Surrogate-model predictions

cubic K(110)/monoclinic BiVO$_{4}$(010) interface by ML-r2SCAN+rVV10 (remark: this method failed a lab check: work of separation) -> work of separation 1.1 J/m²
cubic Fe(110)/trigonal CaCd$_{2}$As$_{2}$(10$\bar{1}$1) interface by ML-r2SCAN+rVV10 (remark: this method failed a lab check: work of separation) -> work of separation 1.9 J/m²
tetragonal Sn(101)/cubic ThRh$_{3}$(111) interface by ML-r2SCAN+rVV10 -> work of separation 3 J/m²
P-62m Pd2Si(10-10) on Pmmn Cu3Al(100) by ML-r2SCAN+rVV10 -> work of separation 3.1 J/m²